crystalline HfRe/amorphous Al2O3 gate stack, with 2 O/nm² at the interface / ML-r²SCAN (remark: a learned potential made the glass; this method failed a lab check) / eWF 3.75 eV